ML estimates (not first-principles results)

Task: estimate the ML-LAK result for Ba9Ti2As2P9 (space group P21212).
Answer: formation energy from the elements -1.2 eV atom⁻¹

Q: What does ML-r2SCAN+rVV10 give for Pbca ZnAs(100) covered by Pm$\bar{3}$m ScAl$_3$(100) (remark: this method failed a lab check)?
A: The ideal work of separation is 1.5 J m⁻².

Task: estimate the ML-DD-RSH-CAM result for interstitial Gd in Gd6NpO12 (space group R-3) (remark: further charges may be stable).
Answer: (0/+) level relative to the valence band maximum 4.1 eV

Task: estimate the ML-r2SCAN with HSE06's shift result for a-(ZrO$_2$)$_{0.698}$(HfO$_2$)$_{0.19}$(Lu$_2$O$_3$)$_{0.058}$(TiO$_2$)$_{0.053}$ (remark: a learned potential made the glass; this method failed a lab check).
Answer: predicted band gap energy by the Tauc method 4.7 eV

Q: What does ML-HSE give for ordered CdTe$_{0.2}$S$_{0.8}$ (space group #156)?
A: The predicted E$_g$ is 0.7 eV.

Q: What does ML-r2SCAN+rVV10 give for a (10$\bar{1}$0)-oriented B$_6$O$_3$N$_4$ surface (space group #189)?
A: The ionization potential is 6.4 eV.

Q: What does ML-r2SCAN+rVV10 give for cesium zinc arsenide (CsZnAs) (space group #194)?
A: The r2SCAN-BTE orientationally averaged lattice thermal conductivity at 300 K in the isotopically pure limit is 3 W m⁻¹ K⁻¹.

Task: estimate the ML-r²SCAN result for Ta2ZnNiSn2 (space group I-42d).
Answer: conduction-band effective mass 0.6 m_0